Compound; Functional; Remark; Electron barrier [eV]
Ca₂N/monolayer WSe₂ contact; ML-r2SCAN+rVV10 with HSE06 band edges; this method failed a lab check; 0.6
Cd(0001)/monolayer h-BN contact; ML-r2SCAN+rVV10 with HSE06 band edges; this method failed a lab check; 2.4
ZrSiS/monolayer HfS₂ contact; ML-r2SCAN+rVV10 with HSE06 band edges; this method failed a lab check; 0.3
RuO₂(110)/monolayer GeS contact; ML-r2SCAN+rVV10 with HSE06 band edges; this method failed a lab check; 1.5
Rh(110)/monolayer SnO contact; ML-r2SCAN+rVV10 with HSE06 band edges; this method failed a lab check; 2.1
Os(101̄0)/monolayer PdS₂ contact; ML-r2SCAN+rVV10 with HSE06 band edges; this method failed a lab check; 1.0
TiN(110)/monolayer SnS₂ contact; ML-r2SCAN+rVV10 with HSE06 band edges; this method failed a lab check; 0.4
RhTe₂/monolayer ZrNCl contact; ML-r2SCAN+rVV10 with HSE06 band edges; this method failed a lab check; 0.5
PdBi₂/monolayer PtTe₂ contact; ML-r2SCAN+rVV10 with HSE06 band edges; this method failed a lab check; 0.5
PdBi₂/monolayer MoTe₂ contact; ML-r2SCAN+rVV10 with HSE06 band edges; this method failed a lab check; 0.4
NbSe₂/monolayer PtS₂ contact; ML-r2SCAN+rVV10 with HSE06 band edges; this method failed a lab check; 1.4
Ni(100)/monolayer ZrS₂ contact; ML-r2SCAN+rVV10 with HSE06 band edges; this method failed a lab check; 0.5
graphite/monolayer BiOCl contact; ML-r2SCAN+rVV10 with HSE06 band edges; this method failed a lab check; 0.0
monolayer MoSSe (S side down) on HfSiS; ML-r2SCAN+rVV10 with HSE06 band edges; this method failed a lab check; 0.5
VTe₂/monolayer α-In₂Se₃ (octahedral In down) contact; ML-r2SCAN+rVV10 with HSE06 band edges; this method failed a lab check; -0.2
AuIn₂(111)/monolayer SnO contact; ML-r2SCAN+rVV10 with HSE06 band edges; this method failed a lab check; 1.7
Ir(111)/monolayer antimonene contact; ML-r2SCAN+rVV10 with HSE06 band edges; this method failed a lab check; 1.0
Bi(0001)/monolayer WS₂ contact; ML-r2SCAN+rVV10 with HSE06 band edges; this method failed a lab check; 0.3
monolayer GeSe on Pt(110); ML-r2SCAN+rVV10 with HSE06 band edges; this method failed a lab check; 0.9
Cu(100)/monolayer ZrS₃ contact; ML-r2SCAN+rVV10 with HSE06 band edges; this method failed a lab check; 0.2
RuAl(110)/monolayer BiOBr contact; ML-r2SCAN+rVV10 with HSE06 band edges; this method failed a lab check; -0.4
monolayer PdS2 on RhTe2; ML-r2SCAN+rVV10 with HSE06 band edges; this method failed a lab check; 1.0
RuAl(110)/monolayer PtTe₂ contact; ML-r2SCAN+rVV10 with HSE06 band edges; this method failed a lab check; 1.0
monolayer WSSe (Se side down) on CoSi2(111); ML-r2SCAN+rVV10 with HSE06 band edges; this method failed a lab check; 1.7